Properties predicted by machine learning (not first-principles results)

With ML-r2SCAN+rVV10, we obtain for a CuZn(110)/polar orthorhombic hafnia-structured ZrO2(110) stack (remark: this method failed a lab check) an ideal work of separation of 1.26 J/m². With ML-r2SCAN+rVV10, we obtain for a La(001)/β-gallia-structured Al2O3(100) stack (remark: this method failed a lab check) an ideal work of separation of 0.74 J/m². Calculations on TiAl(101) on B-ended ZrB2(0001) (aluminium diboride structure) with ML-r2SCAN+rVV10 (remark: this method failed a lab check) yield an ideal work of separation of 5.51 J/m². Calculations on a Cu(111)/YF3(001) stack with ML-r2SCAN+rVV10 (remark: this method failed a lab check) yield an ideal work of separation of 0.59 J/m². With ML-r2SCAN+rVV10, we obtain for an Au(001)/MoN(10−10) stack (remark: this method failed a lab check) an ideal work of separation of 1.83 J/m². Calculations on a Pt(001)/S-ended Ti2SC(0001) stack with ML-r2SCAN+rVV10 (remark: this method failed a lab check) yield an ideal work of separation of 2.35 J/m². Calculations on a Pd(001)/TiSi(110) stack with ML-r2SCAN+rVV10 (remark: this method failed a lab check) yield an ideal work of separation of 4.26 J/m². Calculations on a Re(0001)/Sr2TiO4(001) stack with ML-r2SCAN+rVV10 (remark: this method failed a lab check) yield an ideal work of separation of 1.11 J/m². Calculations on an AgMg(110)/ZnO(11−20) stack with ML-r2SCAN+rVV10 (remark: this method failed a lab check) yield an ideal work of separation of 1.53 J/m². Calculations on an Au(111)/TiAl-ended Ti3AlC(111) stack with ML-r2SCAN+rVV10 (remark: this method failed a lab check) yield an ideal work of separation of 3.99 J/m². With ML-r2SCAN+rVV10, we obtain for a RuAl(110)/LiNbO3(11−20) stack (remark: this method failed a lab check) an ideal work of separation of 1.48 J/m². Calculations on Ca(111) on TaSi2(11−21) (C40 structure) with ML-r2SCAN+rVV10 (remark: this method failed a lab check) yield an ideal work of separation of 2.13 J/m². Calculations on Sr(001) on Ni2Si(100) (Co2Si structure) with ML-r2SCAN+rVV10 (remark: this method failed a lab check) yield an ideal work of separation of 2.10 J/m². Calculations on a Rh(001)/C-ended W2C(110) stack with ML-r2SCAN+rVV10 (remark: this method failed a lab check) yield an ideal work of separation of 4.30 J/m². Calculations on an Al(001)/LaGaO3(010) stack with ML-r2SCAN+rVV10 (remark: this method failed a lab check) yield an ideal work of separation of 2.43 J/m². Calculations on a Pd(111)/Ca-ended CaTiO3(010) stack with ML-r2SCAN+rVV10 (remark: this method failed a lab check) yield an ideal work of separation of 1.15 J/m². Calculations on a Ca(111)/CoSi(001) stack with ML-r2SCAN+rVV10 (remark: this method failed a lab check) yield an ideal work of separation of 2.45 J/m². Calculations on a Ni(001)/CaWO4(001) stack with ML-r2SCAN+rVV10 (remark: this method failed a lab check) yield an ideal work of separation of 1.10 J/m². With ML-r2SCAN+rVV10, we obtain for Ti(0001) on PdCoO2(01−12) (delafossite structure) (remark: this method failed a lab check) an ideal work of separation of 5.10 J/m². Calculations on a Pd(111)/Ti2N(110) stack with ML-r2SCAN+rVV10 (remark: this method failed a lab check) yield an ideal work of separation of 4.38 J/m². Calculations on Pt(001) on TaN(10−11) (ε-TaN structure) with ML-r2SCAN+rVV10 (remark: this method failed a lab check) yield an ideal work of separation of 4.25 J/m². With ML-r2SCAN+rVV10, we obtain for a Ni(111)/YB6(111) stack (remark: this method failed a lab check) an ideal work of separation of 3.04 J/m². Calculations on a CuZn(110)/TiSi-ended Ti5Si3(10−11) stack with ML-r2SCAN+rVV10 (remark: this method failed a lab check) yield an ideal work of separation of 2.95 J/m². With ML-r2SCAN+rVV10, we obtain for CuZn(110) on ZnF2(110) (rutile structure) (remark: this method failed a lab check) an ideal work of separation of 0.64 J/m². Calculations on a Cu3Au(111)/LaScO3(001) stack with ML-r2SCAN+rVV10 (remark: this method failed a lab check) yield an ideal work of separation of 1.13 J/m². Calculations on Cu(001) on CeO2(110) (fluorite structure) with ML-r2SCAN+rVV10 (remark: this method failed a lab check) yield an ideal work of separation of 1.40 J/m². With ML-r2SCAN+rVV10, we obtain for Pt(111) on ZrO2-ended BaZrO3(001) (cubic perovskite structure) (remark: this method failed a lab check) an ideal work of separation of 1.37 J/m². Calculations on Pb(001) on Zr-ended Zr2SnC(0001) (211 MAX structure) with ML-r2SCAN+rVV10 (remark: this method failed a lab check) yield an ideal work of separation of 2.57 J/m². With ML-r2SCAN+rVV10, we obtain for an Ir(111)/MoC(10−11) stack (remark: this method failed a lab check) an ideal work of separation of 4.60 J/m². Calculations on a Sn(100)/Ta2O5(111) stack with ML-r2SCAN+rVV10 (remark: this method failed a lab check) yield an ideal work of separation of 0.45 J/m². With ML-r2SCAN+rVV10, we obtain for Re(0001) on Nb2O5(100) (B-type pentoxide structure) (remark: this method failed a lab check) an ideal work of separation of 1.54 J/m². With ML-r2SCAN+rVV10, we obtain for a Pd(111)/Nb-ended NbB2(0001) stack (remark: this method failed a lab check) an ideal work of separation of 5.49 J/m².